# Estimates from a network trained on simulations for materials that may not exist

[ML-r2SCAN+U] AlTi3O8 in P-1, (010) surface, from the bulk band edges: ionization potential (IP) = 7.20 eV
[ML-HSE06] RbTlP2O7 in P21/c, (001) surface, from the bulk band edges: ionization potential (IP) = 8.25 eV